Estimates, from a fitted model

compound | ML-estimated forbidden gap [eV]
HfS0.61Se1.39, 1.33
KLaSiS4, 3.86
Al₀.₂Fe₀.₈Se₁.₃₃, 0.45
LaTlSe₄, 1.37
AgIn₂O₃I, 2.06
Cd0.9Zn2.1As2, 0.59
La₂Mg₂Cu₄Ge₂O₁₁, 2.64
Ba₃CdRuO₆, 0.90
Ca3TbGdNb4O16, 4.20
Na0.1Li0.9CdP, 1.35
Pb2TiO3F2 (space group P4/nmm), 3.45
Cs₂Zn₃Se₄, 3.19
Ce₂CdS₄, 2.22
Rb₂AsSe₃ (space group P2₁/c, No. 14), 1.95
Sr₂ZnMo₀.₈₅W₀.₁₅O₆, 2.80
Cs₂NaV₀.₅Re₀.₅Cl₆, 2.19
Co3Sn0.5Ga1.5S2, 0.55
ZrSnTe₄, 0.36
HgTe₃As₃I₅, 1.39
NaBa₀.₅Ca₀.₅Sb, 1.20
LaCs₃Sb₂, 1.25
RbSi₀.₂Ge₀.₈BiS₄, 2.01
Cs₀.₅Rb₁.₅SnCl₄Br₂ (space group Fm3̄m, No. 225), 3.46
La₂CoGeO₆, 2.21